Estimates for ideal, clean interfaces

ML-r²SCAN+rVV10 gives Ca(001) on VSi2(0001) (C40 structure) (remark: this method has passed no lab check, and failed one on pairs that react) a work of separation of 1.9 J m⁻². ML-r²SCAN+rVV10 predicts that Pnma SrRuO3(010) on Pnma GdScO3(001) (remark: this method failed a lab check: work of separation) has a work of separation of 2.2 J m⁻². ML-r²SCAN+rVV10 gives Ni(111) on YTaO4(−111) (M′-fergusonite structure) (remark: this method failed a lab check: a work of adhesion's change between two substrates) a work of separation of 1.3 J m⁻². ML-r²SCAN+rVV10 predicts that Zr(0001) on ZrO2(−111) (baddeleyite structure) (remark: this method failed a lab check: a work of adhesion's change between two substrates) has a work of separation of 2.4 J m⁻².